These calculated values have been blurred a little, so none is exact.

Our approximate HSE06 + SOC estimate of the change in electron Schottky barrier height for the boron dopant replacing germanium at site 6 of plane 1, next to 1 Ti, 1 Ge and 2 Si atoms, in an amorphous Ti0.50(Si,Ge)0.50 contact to Si0.5Ge0.5 (wide sample 6) is 0.08 eV.
For the change in electron Schottky barrier height of As for Si in plane 3 (site 1, with 4 Si as neighbours) at a contact of amorphous Ti0.50(Si,Ge)0.50 on Si0.5Ge0.5, sample 23, approximate r²SCAN (Ansatz, on VASP's structure) yields about -0.63 eV.
Turning to As substituting for Si in plane 2 (site 3, 4 Si neighbors) at the a-Ni0.50Si0.50/Si interface, sample 4, the approximate r²SCAN (VASP, relaxed) change in electron Schottky barrier height amounts to -0.5 eV.
If you need the change in electron Schottky barrier height for the S-doped a-Ti0.50Ge0.50/Ge contact (sample 2, dopant on Ge site 9 in the film, coordination 6 Ti + 2 Ge), approximate r²SCAN (VASP, relaxed) gives about -0.04 eV.
For reference, the approximate r²SCAN (Ansatz, on VASP's structure, cells: 2) change in electron Schottky barrier height for As for Si in plane 5 (site 4, with 4 Si as neighbours) at a contact of amorphous Ti0.50Si0.50 on Si, sample 14 is -0.73 eV.
The approximate r²SCAN (VASP, relaxed) prediction for the change in electron Schottky barrier height of B for Ge in the film (site 4, with 4 Ti and 3 Si as neighbours) at a contact of amorphous Ti0.33(Si,Ge)0.67 on Si0.5Ge0.5, sample 2 is about -0.05 eV.
The change in electron Schottky barrier height for B for Si in plane 3 (site 2, with 4 Si as neighbours) at a contact of amorphous Ti0.50Si0.50 on Si, sample 16, according to approximate HSE06 (Ansatz, unrelaxed, k points: 2), is 0.31 eV.
Q: What is the approximate HSE06 (Ansatz, unrelaxed) change in electron Schottky barrier height for P for Si in plane 3 (site 1, with 4 Si as neighbours) at a contact of amorphous Co0.50Si0.50 on Si, sample 3? A: -0.99 eV.
For Ga-doped a-Ti0.50(Si,Ge)0.50/Si0.5Ge0.5 contact sample 17 (dopant on Si site 1, plane 4, coordination: 2 Ge + 2 Si), approximate r²SCAN (VASP, relaxed, k points: 4) gives the change in electron Schottky barrier height as 0.8 eV.
